Surrogate-model predictions

[ML-r²SCAN+rVV10] ScPt3 (100) (Pm-3m) deposited on Ti (10-10) (P63/mmc): work of interfacial separation = 5.78 J m⁻²
[ML-r²SCAN+rVV10] NbGa3 (001) (I4/mmm) deposited on LuRh2 (111) (Fd-3m): work of interfacial separation = 3.87 J m⁻²
[ML-r²SCAN+rVV10] Rb2P3 (111) (Fmmm) deposited on AlSb (110) (F-43m): work of interfacial separation = 0.55 J m⁻²
[ML-r²SCAN+rVV10] P4/mmm MnPd(001) on Fm-3m Co2FeGa(100): work of interfacial separation = 5.12 J m⁻²
[ML-r²SCAN+rVV10] Ta (110) (Im-3m) deposited on Bi2MgO6 (100) (P42/mnm) (remark: this method failed a lab check: work of separation): work of interfacial separation = 6.33 J m⁻²
[ML-r²SCAN+rVV10] Ac (110) (Fm-3m) deposited on BaNb4O6 (001) (P4/mmm): work of interfacial separation = 2.26 J m⁻²
[ML-r²SCAN+rVV10] Hf (10-10) (P63/mmc) deposited on BaHI (001) (P4/nmm) (remark: this method failed a lab check: work of separation): work of interfacial separation = 0.64 J m⁻²
[ML-r²SCAN+rVV10] Fm-3m NdTe(100) on Pm-3m ScRh3(100): work of interfacial separation = 2.85 J m⁻²